Neural-network predictions for real and hypothetical materials (not calculations).

ML-HSE06 run on CaMnHf2Se6 [P312], Hf on Ca's site (remark: further charges may be stable) finished: (1+/0) thermodynamic transition level below the conduction band edge = 0.15 eV